Estimated by a model fitted to DFT

Task: estimate the ML-estimated r²SCAN+rVV10 result for a film of TaIrTe4(001) (Pmn21) on Ir(110) (Fm-3m).
Answer: work of separation per unit area 1.88 J/m^2